However they are worded, all statements below give machine-learned estimates of the named method's results, not calculations or measurements. Some random noise has been added.

The defect-pair binding energy (all species neutral, positive for attraction) obtained with estimated HSE06 for interstitial Na immediately neighbouring a single Au interstitial in GaP (F-43m) is 1.7 eV.
The table lists the estimated r2SCAN interfacial dopant segregation energy for an extra Ti atom between lattice sites sitting between the Ni2Si (Co2Si type) film and the SiGe(001) surface (remark: an idealized interface) as -2.3 eV.
In estimated r2SCAN, the segregation energy (final minus initial energy as the dopant leaves the semiconductor interior for the best interface site) associated with substitutional C at the interface of amorphous Dy0.9Si0.1O1.55 on SiGe(001) (remark: an idealized interface; a learned potential made the glass) is -1.21 eV.
Estimated HSE06 binding energy (separated minus paired, all defects neutral) for Cd substituting for W with an extra O atom between lattice sites as its nearest neighbour in bulk 2H-WS2: 0.83 eV.
For the nearest-neighbour configuration of one Nb atom in an interstitial position and Li occupying one Sc site in bixbyite Sc2O3, estimated HSE06 gives the defect-pair binding energy (all species neutral, positive for attraction) as about 7.72 eV.
For reference, the estimated HSE06 pair binding energy (neutral charge states, negative if unbound) for the nearest-neighbour pair of the Na adatom and an adsorbed C atom in monolayer MoSe2 is about 2.3 eV.
The short answer is that the estimated r2SCAN segregation energy (negative when the best interface site is more stable than a site inside the semiconductor) for Mg substituting for Si at the junction of amorphous TaYO4 and Si(001) (remark: an idealized interface; a learned potential made the glass) is -2.21 eV.
In this work, the interfacial work of separation for the Pt(111)/Pt-ended delafossite-type PtCoO2(0001) interface with F impurities at 8.3e14 cm⁻² (remark: not checked against measurements) at the estimated r2SCAN level is 1.3 J/m².
The table lists the estimated HSE06 defect-defect binding energy for substitutional Pd on the Ge site next to the Sc_Ge substitutional defect in SiGe, ordered as zinc blende (the real alloy is random) (remark: all defects neutral) as 0.7 eV.
The neutral complex binding energy obtained with estimated HSE06 for the nearest-neighbour pair of an extra S atom between lattice sites and a single Mn interstitial in bulk hexagonal BN is 3.3 eV.
The relaxed work of separation (cost per unit area of detaching the film, with the impurity on the more favourable face) for the Cu3Au(111)/VB(101) (CrB structure) junction incorporating 10.4 atoms/nm² of F (remark: this method has passed no lab check, and failed one on pairs that react), according to estimated r2SCAN+rVV10, is about 0.5 J/m2.
When one Mn atom in an interstitial position sitting between the PtGe2 film and the Si(001) surface (remark: an idealized interface) is treated with estimated r2SCAN, the dopant segregation energy is -1.6 eV.
Next is S substituting for Si at the ZrVSi/Si(001) interface (remark: an idealized interface), where estimated r2SCAN puts the segregation energy (best interface site versus semiconductor bulk, negative values favour pile-up) at about -3.1 eV.
The table lists the estimated r2SCAN+rVV10 relaxed work of separation (cost per unit area of detaching the film, with the impurity on the more favourable face) for Ni(111) in contact with rutile-type RuO2(110) across an interface containing B at a dose of 8.9e14 cm^-2 (remark: this method has passed no lab check, and failed one on pairs that react) as 3.37 J/m2.
In the estimated HSE06 description of bulk 2H-WSe2 with one Na atom in an interstitial position sitting right next to a single B atom replacing W, the binding energy (neutral pair relative to its separate neutral parts, positive if bound) is 1.4 eV.
